* melt-quenched amorphous In2O3–Al2O3–Ta2O5–SnO2 (38.4 mol% In2O3, 22.3 mol% Al2O3, 17.9 mol% Ta2O5, 21.4 mol% SnO2): ML-r2SCAN+rVV10 (remark: a learned potential made the glass) elastic modulus 116 GPa
* melt-quenched amorphous Si0.61Al0.24Ca0.15O0.92N0.54: ML-r2SCAN+rVV10 (remark: a learned potential made the glass) elastic modulus 131 GPa